Approximate values: calculated results with some random noise added.

[approximate r2SCAN meta-GGA] The highest transition state energy for dopant hopping for Cr migration by the vacancy mechanism in Ru (P63/mmc, hcp, on Ru's site, paired with a vacancy of Ru) is about 1.7 eV.
Density functional theory with approximate r2SCAN meta-GGA puts the highest transition state energy for dopant hopping for Ge-vacancy-assisted migration of Ge-site Ti in GeO2 (P4_2/mnm, rutile, -4 charge state) at about 3.36 eV.
For Y-vacancy-assisted migration of Y-site B in Y2O3 (Ia-3, bixbyite, -3 charge state), the highest transition state energy for dopant hopping expected from approximate HSE06 hybrid DFT is about 2.69 eV.
For Al-vacancy-assisted migration of Al-site Ga in AlN (P6_3mc, wurtzite, -3 charge state), the approximate HSE06 hybrid DFT highest transition state energy for dopant hopping is about 1.7 eV.
Question: For O-vacancy-assisted migration of O-site F in HfO2 (Pca2_1, polar orthorhombic, +3 charge state) (remark: The guest and the vacancy have formal charges of one sign, so they may repel, and be kept together only by the definition), what is the highest transition state energy for dopant hopping in approximate HSE06 hybrid DFT? Answer: about 1.01 eV.
If approximate HSE06 hybrid DFT is used for Zn-vacancy-assisted migration of Zn-site Sc in ZnTe (F-43m, zinc-blende, -1 charge state), the resulting highest transition state energy for dopant hopping is 0.9 eV.
Applied to O-vacancy-assisted migration of O-site S in Ga2O3 (C2/m, β-phase, +2 charge state), approximate r2SCAN meta-GGA gives the highest transition state energy for dopant hopping as about 1.6 eV.
The approximate HSE06 hybrid DFT functional places the highest transition state energy for dopant hopping for O-vacancy-assisted migration of O-site N in Y2O3 (Ia-3, bixbyite, -1 charge state) (remark: At the highest saddle the closed shell isn't the lowest electronic state) at about 3.04 eV.
Result for C migration by the vacancy mechanism in ZrSiO4 (I41/amd, zircon-type, on O's site, paired with a vacancy of O, charge -2), approximate HSE06 hybrid DFT level, highest transition state energy for dopant hopping: 3.36 eV.
For reference, the approximate r2SCAN meta-GGA highest transition state energy for dopant hopping for N migration by the vacancy mechanism in HfO2 (Pca21, polar orthorhombic, on O's site, paired with a vacancy of O, charge +1) is about 1.09 eV.
Method: approximate HSE06 hybrid DFT; property: highest transition state energy for dopant hopping; structure: C migration by the vacancy mechanism in BN (P63/mmc, hexagonal, on N's site, paired with a vacancy of N, charge 0); value: about 5.41 eV.
Using approximate r2SCAN meta-GGA, we find that the highest transition state energy for dopant hopping for Al-vacancy-assisted migration of Al-site Fe in AlN (P6_3mc, wurtzite, -3 charge state, unpaired electrons: 5) is about 1.1 eV.
Modelling Ge migration by the vacancy mechanism in Al (Fm-3m, fcc, on Al's site, paired with a vacancy of Al) with approximate r2SCAN meta-GGA, one finds that the highest transition state energy for dopant hopping is about 0.49 eV.
If approximate r2SCAN meta-GGA is used for Si-vacancy-assisted migration of Si-site Sb in SiC (P6_3mc, 4H, -2 charge state, unpaired electrons: 1), the resulting highest transition state energy for dopant hopping is 1.4 eV.
The short answer is that the approximate HSE06 hybrid DFT highest transition state energy for dopant hopping for In migration by the vacancy mechanism in Al2O3 (R-3c, corundum, on Al's site, paired with a vacancy of Al, charge -3) is about 1.75 eV.
For Ga-vacancy-assisted migration of Ga-site Mg in GaSb (F-43m, zinc-blende, -4 charge state) (remark: The guest and the vacancy have formal charges of one sign, so they may repel, and be kept together only by the definition; In r2SCAN a form with the empty site further from the guest, or the host further rearranged, lies up to 0.1 eV below the lowest compact form; The r2SCAN search in 128 sites also met a path whose top is at only about 1.6 eV), the highest transition state energy for dopant hopping expected from approximate HSE06 hybrid DFT is about 0.96 eV.
